We used a machine-learned model to estimate what the named method would give for every value below; these are not calculations or measurements. Some random noise has been added.

If ML-DFT-r2SCAN is used for Ni(111)/spinel-structured MgGa₂O₄(001) with B at 4.3 atoms per nm² between film and substrate (remark: not checked against measurements), the resulting work of separation (relaxed, with the impurity staying on whichever surface gives the lower energy) is about 1.9 J/m².
What does ML-r2SCAN+rVV10 give for the separation energy per unit area (after relaxation, impurity kept on the side that minimizes the energy) of the interface between Al(111) and CrB-structured TaB(101) containing a sheet density of 4.2e14 N atoms per cm² (remark: this method has passed no lab check, and failed one on pairs that react)? 2.8 J/m².
[ML-DFT-r2SCAN] The relaxed work of separation (cost per unit area of detaching the film, with the impurity on the more favourable face) for Ta(110) deposited over 9.3e14 atoms/cm² of O on anti-rutile-structured Ti₂N(111) (remark: not checked against measurements) is 1.87 J/m².
Density functional theory with ML-r2SCAN+rVV10 puts the relaxed work of separation (cost per unit area of detaching the film, with the impurity on the more favourable face) for Ir(111) in contact with Ru-terminated caesium chloride-structured RuSi(111) across an interface containing 2.3e14 atoms/cm² of F (remark: this method has passed no lab check, and failed one on pairs that react) at about 2.9 J/m².
Entry for the Cu(111)/HfO₂(111) (baddeleyite type) boundary decorated with 1.4e15 O atoms per square centimetre (remark: this method failed a lab check: a work of adhesion's change between two substrates): ML-r2SCAN+rVV10 film-substrate work of separation (including relaxation, with the impurity remaining on the surface where it is more stable) = 0.3 J/m².
The interfacial work of separation (both surfaces relaxed, impurity retained by the one that binds it more strongly) obtained with ML-r2SCAN+rVV10 for a layer of Tl(0001) on a substrate of rock salt-structured TiC(001) with H at a coverage of 2/3 ML sandwiched between them (remark: this method has passed no lab check, and failed one on pairs that react) is 0.56 J/m².
ML-r2SCAN+rVV10 | Na(110) on ZrO₂(111) (baddeleyite type) with 1.3e15 B atoms per square centimetre between them (remark: this method failed a lab check: a work of adhesion's change between two substrates) | work of adhesion (energy per area to part the interface into relaxed surfaces, leaving the impurity where the energy is lower) | about 0.65 J/m²
If you need the relaxed interfacial work of separation for Cr(110) on anti-CdI2-structured Ta₂C(0001) with C at a coverage of 1/4 ML trapped beneath the film (remark: not checked against measurements), ML-DFT-r2SCAN gives about 5.9 J/m².
With the ML-DFT-r2SCAN functional, the interfacial work of separation for the Pt(001)/ZrO₂(001) (tetragonal zirconia type) interface with Mg impurities at 1.2e15 cm⁻² (remark: not checked against measurements) works out to 1.25 J/m².
Estimated relaxed film-substrate work of separation for TiN(001) deposited over an amount of O equivalent to 0.58 ML on β-YF3-structured YF₃(010) (remark: this method failed a lab check: a work of adhesion's change between two substrates) (ML-r2SCAN+rVV10): 0.3 J/m².
The predicted relaxed separation work for the Pb(001)/N-terminated antiperovskite-structured Ti₃AlN(001) interface after the addition of 1.2e15 O atoms per square centimetre (remark: not checked against measurements), using ML-DFT-r2SCAN, is 0.0 J/m².
Density functional theory with ML-r2SCAN+rVV10 puts the work of separation for Re(0001) on monoclinic tungsten trioxide-structured WO₃(010) with F at 0.59 monolayer coverage trapped beneath the film (remark: this method failed a lab check: a work of adhesion's change between two substrates) at 1.1 J/m².
In the ML-r2SCAN+rVV10 description of the interface between Li(110) and wurtzite-structured AlN(112̄0) containing H at a dose of 3.7e14 cm^-2 (remark: this method failed its lab check), the work of separation (relaxed, with the impurity staying on whichever surface gives the lower energy) is 2.0 J/m².
